Compound  Space group  Method  Result
Ba₄KGeSe₂O₂  No. 111  ML-r2SCAN  Debye temp. (from avg. phonon frequency) 258 K
O2InGa3  Pmc21  ML-r2SCAN  ωp,max 5.33 eV